| formula | symmetry | functional | remark | highest zone-center phonon frequency [cm⁻¹] |
|---|---|---|---|---|
| monoclinic Ag2BiAlS4 | C2/m | ML-r2SCAN+rVV10 | without LO-TO splitting | 382 |